Estimates for ideal, clean interfaces

Fm-3m VN(100) on top of Fm-3m TiC(100) was studied in ML-estimated r²SCAN+rVV10, where its ideal work of separation equals 1.43 J/m².
Within ML-estimated r²SCAN+rVV10, I4/mmm Pa(101) on top of Imm2 Cu<sub>2</sub>GeTe<sub>3</sub>(010) is found to have an ideal work of separation of 2.45 J/m².
Pnma CaSnO<sub>3</sub>(010) on top of Pm-3m KNiF<sub>3</sub>(100) was studied in ML-estimated r²SCAN+rVV10, where its ideal work of separation equals 2.15 J/m².
Within ML-estimated r²SCAN+rVV10, I4<sub>1</sub>md TaAs(001) on top of F-43m GaSb(110) (remark: this method failed a lab check: work of separation) is found to have an ideal work of separation of 2.6 J/m².